Surrogate-model predictions

InGaZnO4 [P2/m, no. 10], fluorine–magnesium complex (F_i–Mg_In), an ordered alloy / ML-predicted HSE (remark: shallow levels aren't counted) / transition level above valence band (-1/-2) 1.57 eV
HfZrO4 [Pc], As on O's site next to Li on Hf's site, an ordered alloy / ML-predicted HSE (remark: shallow levels aren't counted) / transition level above valence band (0/-2) 3.05 eV
monoclinic HfO2, nitrogen–tin complex (N_i–Sn_Hf) / ML-HSE (remark: shallow levels aren't counted) / transition level above valence band (+2/+1) 2.04 eV
wurtzite GaN [P6_3mc, no. 186], phosphorus–lanthanum complex (P_N–La_Ga) / ML-predicted HSE (remark: shallow levels aren't counted) / transition level above valence band (+1/0) 0.65 eV
2H-AlN, chromium–zirconium complex (Cr_i–Zr_Al) / ML-predicted HSE (remark: shallow levels aren't counted) / transition level above valence band (+2/+1) 2.89 eV
4H-SiC, tellurium–oxygen complex (Te_C–O_Si) / ML-HSE (remark: shallow levels aren't counted) / transition level above valence band (-1/-2) 3.11 eV
zinc-blende CdTe [F-43m], interstitial Be next to interstitial Li / ML-HSE (remark: shallow levels aren't counted) / transition level above valence band (+3/+1) 1.06 eV
h-BN [P6_3/mmc, no. 194], fluorine–fluorine complex (F_i–F_N) / ML-estimated HSE (remark: shallow levels aren't counted) / transition level above valence band (0/-1) 4.79 eV
monoclinic Ga2O3, complex formed by the vanadium interstitial and a lithium substitutional on gallium / ML-estimated HSE (remark: shallow levels aren't counted) / transition level above valence band (+1/0) 3.01 eV
hafnon (HfSiO4), magnesium–lanthanum complex (Mg_Hf–La_Si) / ML-estimated HSE (remark: shallow levels aren't counted) / transition level above valence band (0/-1) 1.32 eV
diamond (C), manganese–arsenic complex (Mn_i–As_C) / ML-estimated HSE (remark: shallow levels aren't counted) / transition level above valence band (+3/+2) 0.86 eV